{"compound": "Sr6Te3Se2S", "space_group": "C2/m", "system": "at 300 K", "method": "ML-r2SCAN+rVV10", "isotopically pure lattice thermal conductivity [W m⁻¹ K⁻¹]": 5}
{"compound": "SnBa2Se2S2", "space_group": "Ama2", "system": "T = 300 K", "method": "ML-r²SCAN", "isotopically pure lattice thermal conductivity [W m⁻¹ K⁻¹]": 0.9}
{"compound": "AlK5O4", "space_group": "Pca21", "system": "T = 300 K", "method": "ML-r²SCAN", "isotopically pure lattice thermal conductivity [W m⁻¹ K⁻¹]": 1.0}
{"compound": "Zn4TeS3", "space_group": "R3m", "system": "T = 300 K", "method": "ML-r²SCAN", "isotopically pure lattice thermal conductivity [W m⁻¹ K⁻¹]": 12}
{"compound": "Mn3O4F2", "space_group": "Pc", "system": "at 300 K", "method": "ML-r2SCAN+U", "isotopically pure lattice thermal conductivity [W m⁻¹ K⁻¹]": 10}
{"compound": "Au2Bi2RaBaO4", "space_group": "P-1", "system": "T = 300 K", "method": "ML-r²SCAN", "isotopically pure lattice thermal conductivity [W m⁻¹ K⁻¹]": 1.0}
{"compound": "Tc2Se3S", "space_group": "P-6m2", "system": "T = 300 K", "method": "ML-r2SCAN+rVV10", "isotopically pure lattice thermal conductivity [W m⁻¹ K⁻¹]": 38}
{"compound": "Sc2O(CN2)2", "space_group": "C2/c", "system": "at 300 K", "method": "ML-r²SCAN", "isotopically pure lattice thermal conductivity [W m⁻¹ K⁻¹]": 6}